Estimates, from a fitted model

For each compound: ML-estimated total thermal conductivity [W/(cm K)]; ML-estimated bulk modulus B [GPa]
ordered Sr2Sn0.75Ge0.25: 0.0065 28.4
AlTe0.8Se0.2: 0.040 30.5
Y3Co5O12: 0.077 190
Ca0.45Zn0.55F2: 0.027 70
Cs2SrGeSe4: 0.0061 19.3
CuCr1.5Sn0.5S4: 0.015 85
TeSe2 (P-3m1, no. 164): 0.016 22.1
BaZr2CaO6: 0.034 151
K3Mg3Co2As5: 0.021 34.2
RbNa2.7Li0.3Se2: 0.013 23.6
Na0.84Ag0.16InSe2: 0.009 29.3
K6MgTe4: 0.009 17.2
Bi2Te1.2S0.8Se: 0.0067 40.3
RuSb3: 0.047 103
Ag4Te3Ge2Se3: 0.0033 40.3
Y3HoNi4O10: 0.029 168
Eu3RhWO9: 0.031 157
Zn0.4Mg0.6Se: 0.038 55
BSnCdP3: 0.042 82
RbBiCS4: 0.0064 18.2
Al1.78Ga0.22O3: 0.12 241
AgBiOCl2: 0.0047 46.2
BiAsSe2O: 0.010 52
B0.92Al0.08As: 2.7 134
Ge0.85O0.15: 0.047 61
RbEr(TeO4)2 (C2/c, no. 15): 0.026 81
silver hydride (AgH): 0.035 55
LaMg2Bi2: 0.040 40.9
LaAgSeO: 0.018 73
Gd4BO2Br3: 0.014 53
NbCuIrO: 0.19 242
BeSnAs2: 0.11 70